Surrogate-model predictions for known or invented materials (not simulated directly):

ThCr2Si2-type SmIr2Si2, (001) surface plane; ML-r²SCAN; work function φ: 2.6 eV
MnPt6In [#225], (210) surface plane; ML-r²SCAN; work function φ: 4.8 eV
Sc4Zn2InSn [#166], (10-14) surface plane; ML-r²SCAN; work function φ: 3.7 eV
BaYScCa2Se [Pmmn], (001) surface; ML-r2SCAN+rVV10; work function φ: 2.4 eV
Nb5Cu4Si4 [I4/m], (001) surface; ML-r²SCAN; work function φ: 4.5 eV
Pt3AgSn [#166], (01-18) surface plane; ML-r²SCAN; work function φ: 4.9 eV
YFe2Pd5 [#139], (100) surface plane; ML-r²SCAN; work function φ: 4.2 eV
CaMg2Hf2 [#129], (100) surface plane; ML-r²SCAN; work function φ: 3.3 eV
Sr2Er3Co2Sn5Pd3 [#115], (112) surface plane; ML-r²SCAN; work function φ: 3.7 eV
VNiAs3 [#63], (131) surface plane; ML-r²SCAN; work function φ: 4.8 eV
WGa3 [P42/mnm], (100) surface; ML-r²SCAN; work function φ: 4.4 eV
CaNi [#166], (0001) surface plane; ML-r2SCAN+rVV10; work function φ: 3.1 eV